Q: What does ML-hybrid DFT (HSE06) give for Nb on Si's site in SiSn [P3m1] (remark: further charges may be stable)?
A: The ε(0/-) − Ev is 0.54 eV.

Task: estimate the ML-DD-RSH-CAM result for fluorine substituting for oxygen in Dy(IO3)3 [No. 14] (remark: further charges may be stable; 4f levels left out).
Answer: ε(0/-) − Ev 3.97 eV

Task: estimate the ML-r2SCAN with HSE06 band edges result for aluminum substituting for silicon in Mg2SiO4 [No. 164] (remark: further charges may be stable).
Answer: ε(0/-) − Ev 1.98 eV

Q: What does ML-r2SCAN+rVV10 with HSE06 band edges give for a tellurium-on-aluminum antisite in GaAlTe3 [No. 9] (remark: further charges may be stable)?
A: The ε(0/-) − Ev is 0.57 eV.

Q: What does ML-r2SCAN+rVV10 with HSE06 band edges give for an arsenic-site vacancy in CdSnAsP [No. 24] (remark: further charges may be stable)?
A: The ε(0/-) − Ev is 0.50 eV.

Task: estimate the ML-hybrid DFT (HSE06) result for an oxygen-site vacancy in hafnon (HfSiO4) (remark: further charges may be stable).
Answer: ε(0/-) − Ev 6.43 eV

Q: What does ML-r2SCAN with HSE06 band edges give for a mercury-site vacancy in Rb2SiHg2P2N4 [No. 155] (remark: further charges may be stable)?
A: The ε(0/-) − Ev is 0.74 eV.

Q: What does ML-r2SCAN+rVV10 with HSE06 band edges give for a hydrogen-site vacancy in C14H14MnN10 [No. 14] (remark: further charges may be stable)?
A: The ε(0/-) − Ev is 2.26 eV.